Approximate values from a learned model.

Within ML-HSE06, the N$_\text{Te}$ defect in barium tritelluride (space group P1) (remark: further charges may be stable) is found to have a transition level above valence band (0/-1) of 0.4 eV.
Within an ML model of a dielectric-dependent hybrid + SOC, Ba0.5Pb0.5TiO3/BiAl0.25Sc0.75O3 on GdScO3(001) (remark: this method failed a lab check) is found to have an electron barrier from the first layer into the second of 0.9 eV.
The (10$\bar{1}$1) facet of Ca$_3$LiO$_6$ (space group R$\bar{3}$) (from the bulk band edges) was studied in ML-r²SCAN+U, where its ionization potential equals 4.5 eV.
Within ML-r2SCAN, zinc zirconate (space group Pbcn) is found to have an electronic permittivity of 4.5.
The P$_\text{Al}$ defect in ordered Ga$_{0.875}$Al$_{0.125}$P (space group F$\bar{4}$3m) was studied in ML-r²SCAN+rVV10 with HSE06 band edges (remark: further charges may be stable), where its transition level above valence band (+1/0) equals 1.3 eV.
Sr15As2P4S6 (space group P21/c) (at 300 K) was studied in ML-r2SCAN, where its isotopically pure lattice thermal conductivity equals 1.4 W/(m K).
melt-quenched amorphous germanium-arsenic-antimony-tellurium-selenium (13 at.% Ge, 24 at.% As, 22 at.% Sb, 21 at.% Te and 20 at.% Se) was studied in ML-HSE06 (remark: a learned potential made the glass), where its predicted gap without tail states equals 1.5 eV.
Within ML-HSE06, Al$_3$Li$_3$S$_7$Sb$_4$ (space group C2/m) is found to have an electronic permittivity of 7.0.
Within ML-r2SCAN, ordered Zr$_{0.5}$Ti$_{2.5}$Ru$_2$ (space group P4/mmm) is found to have a plasma frequency of 3.4 eV.
Within ML-r²SCAN+rVV10 with HSE06 band edges, bixbyite Gd$_2$O$_3$(110) contacted by hexagonal Ta$_2$GaC(0001) (remark: this method failed a lab check; 4f levels left out) is found to have an electron barrier of 1.2 eV.
PAg2O2(SbO4) (space group Pnma) (at 300 K) was studied in ML-r2SCAN, where its isotopically pure lattice thermal conductivity equals 0.9 W/(m K).
BiIn$_3$O$_6$ (space group R$\bar{3}$) was studied in ML-r2SCAN, where its bulk modulus equals 149 GPa.
the PbTiO$_3$/AgNbO$_3$ heterojunction on LaGaO$_3$(001) was studied in an ML model of a dielectric-dependent hybrid + SOC (remark: this method failed a lab check), where its electron barrier from the first layer into the second equals -0.5 eV.
The (112) facet of Cu$_2$Mg$_3$O$_5$ (space group Immm) (from the bulk band edges) was studied in ML-HSE06, where its ionization potential equals 5.8 eV.
InAs/MgSe on GaAs(001) was studied in ML-HSE06 + SOC (remark: this method failed a lab check), where its electron barrier from the first layer into the second equals 1.1 eV.
Within an ML model of the study of a defect (r²SCAN, against HSE06's band edges, with one trapped carrier's self-interaction removed), Be on Al's site in CsAlS2 (space group I-42d) (remark: further charges may be stable) is found to have a defect's formation energy in mid-gap, under the growth that favours it of 0.1 eV.